tetragonal molybdenum disilicide (001) on a cubic zinc sulfide (110) substrate by ML-r2SCAN+rVV10 with HSE06 band edges (remark: this method failed a lab check) => electron barrier 1.39 eV
ordered Sr1.5Ca0.5CO4 in C2/c, monoclinic by ML-DFT (r2SCAN) => bulk modulus 86 GPa
LaNi2Al in P63/mmc, hexagonal by ML-DFT (r2SCAN) => shear modulus 33.2 GPa
(0001) VRu3 surface in P-6m2, hexagonal by ML-DFT (r2SCAN) => adsorption energy of OH by r2SCAN -0.90 eV
Sc5Sn3 contact on SiGe(001) by ML-r2SCAN with HSE06 band edges (remark: this method failed a lab check) => electron barrier 0.33 eV
(021) Ba3NbAs3O surface in Pnma, orthorhombic by ML-DFT (r2SCAN) => ionization energy 3.42 eV
PtAuAs in I4/mmm, tetragonal by ML-DFT (r2SCAN) => bulk modulus 137 GPa
Mg2Ta3N5 in C2/m, (010) surface by ML-DFT (r2SCAN) => work function 2.62 eV
Ta3Au2Te in C2/m by ML-r2SCAN+rVV10 => formation energy -0.12 eV per atom
(100) Sc2TiPt6Ag3 surface in I4/mmm, tetragonal by ML-DFT (r2SCAN) => work function 4.49 eV
SiO2–Ta2O5–B2O3 glass (79.5 mol% SiO2, 10.2 mol% Ta2O5, 10.2 mol% B2O3) by ML-r2SCAN+rVV10 (remark: a learned potential made the glass) => Young's modulus 58 GPa
junction between Ba0.5Sr0.5HfO3 and calcium stannate, coherently strained to (001)-oriented CaZr0.75Ti0.25O3 by an ML model of a dielectric-dependent hybrid + SOC (remark: this method failed a lab check) => electron barrier from the first layer into the second -1.38 eV
P2O5–ZrO2–MgO glass (34.2 mol% P2O5, 45.6 mol% ZrO2, 20.1 mol% MgO) by ML-r2SCAN+rVV10 (remark: a learned potential made the glass) => Young's modulus 76 GPa
YRh5 contact on c-BN(110) by ML-r2SCAN with HSE06 band edges (remark: this method failed a lab check) => electron barrier 2.82 eV
junction between AlAs0.1875P0.8125 and In0.3125Al0.375Ga0.3125As, coherently strained to (001)-oriented Al0.5625Ga0.4375P by ML-HSE06 + SOC (remark: this method failed a lab check) => hole barrier from the first layer into the second -1.05 eV
Ge19Si5Se36S40 glass (at.%) by ML-r2SCAN+rVV10 (remark: a learned potential made the glass) => formation energy -0.21 eV/atom